Rough figures, taken from calculations and perturbed at random

## monoclinic HfO2 (P21/c), complex of Ca replacing a Hf atom and Lu in place of one Hf atom
approximate HSE06 results
remark: the host may rearrange around Ca_Hf–Lu_Hf(0); the host may rearrange around Ca_Hf(0)
binding energy (positive if they attract) (Ca_Hf(0) + Lu_Hf(0) → Ca_Hf–Lu_Hf(0)): 1.38 eV